compound	method	remark	conduction band step from the first layer to the second layer [eV]
InₓGa₁₋ₓP (x = 0.6875)/Al₀.₃₇₅Ga₀.₆₂₅P₀.₆₈₇₅Sb₀.₃₁₂₅ interface grown on GaAs(110)	ML-HSE06 with spin–orbit coupling	this method failed a lab check	0.19